Surrogate-model predictions

ML-estimated r²SCAN+rVV10 gives a tantalum monoboride (001)/nickel oxide (100) stack (remark: this method failed a lab check: work of separation) a work of separation of 2.29 J m⁻².
ML-estimated r²SCAN+rVV10 predicts that Im-3m V(111) on Pm-3m RuAl(111) has a work of separation of 8.02 J m⁻².
ML-estimated r²SCAN+rVV10 predicts that I4/mcm Mo2B(101) on P42/mnm TaO2(101) has a work of separation of 3.31 J m⁻².
ML-estimated r²SCAN+rVV10 predicts that Pnma Co2Si(001) on P4132 Ta3Al2C(100) has a work of separation of 4.22 J m⁻².
ML-estimated r²SCAN+rVV10 predicts that a SRO(010)/lanthanum fluorosulfide (001) stack (remark: this method failed a lab check: work of separation) has a work of separation of 2.12 J m⁻².
ML-estimated r²SCAN+rVV10 predicts that a HfW2(110)/LuNiSb(110) stack (remark: this method failed a lab check: work of separation) has a work of separation of 3.4 J m⁻².
ML-estimated r²SCAN+rVV10 predicts that a LiTl(110)/neodymium antimonide (100) stack has a work of separation of 0.84 J m⁻².
ML-estimated r²SCAN+rVV10 gives P21/m MoTe2(001) on R-3m LiPb(11-20) a work of separation of 0.49 J m⁻².